Estimated by a model fitted to DFT

According to estimated r2SCAN+rVV10, a Na(110) coating on W-terminated W₂B(001) (remark: this method has passed no lab check, and failed one on pairs that react) has a work of separation of 1.65 J/m².
At the estimated r2SCAN+rVV10 level, the BeSiN₂(100) (Pna2₁)/CaCl₂(110) (Pnnm) interface shows a work of separation of 1.17 J/m².
At the estimated r2SCAN+rVV10 level, the WC(11-20) (P-6m2)/SiO₂(100) (P4₁2₁2) interface (remark: this method failed a lab check: work of separation) shows a work of separation of 2.86 J/m².
At the estimated r2SCAN+rVV10 level, the Sc₃InN(110) (Pm-3m)/Fe(100) (Im-3m) interface shows a work of separation of 2.77 J/m².
At the estimated r2SCAN+rVV10 level, the TiH₂(101) (I4/mmm)/Pd₃Sn(111) (Pm-3m) interface shows a work of separation of 2.32 J/m².
At the estimated r2SCAN+rVV10 level, the Zr₂InN(0001) (P6₃/mmc)/CaO(100) (Fm-3m) interface (remark: this method failed a lab check: work of separation) shows a work of separation of 0.86 J/m².
According to estimated r2SCAN+rVV10, the TbMg(100) (Pm-3m)/NbTe₂(10-1) (C2/m) interface has a work of separation of 2.15 J/m².
According to estimated r2SCAN+rVV10, Fm-3m Au(110) on P63/mmc NiAs(10-11) has a work of separation of 2.12 J/m².
At the estimated r2SCAN+rVV10 level, the DyH₂(111) (Fm-3m)/Bi₂Ru₂O₇(111) (Fd-3m) interface shows a work of separation of 3.38 J/m².
At the estimated r2SCAN+rVV10 level, Fm-3m LaSe(100) on R-3m LiRhO2(10-14) (remark: this method failed a lab check: work of separation) shows a work of separation of 2.65 J/m².
At the estimated r2SCAN+rVV10 level, an Ag(001) coating on O-terminated PdCoO₂(0001) (remark: this method has passed no lab check, and failed one on pairs that react) shows a work of separation of 2.55 J/m².
At the estimated r2SCAN+rVV10 level, P-6m2 WC(11-20) on C2/c Ta6S(100) shows a work of separation of 4.29 J/m².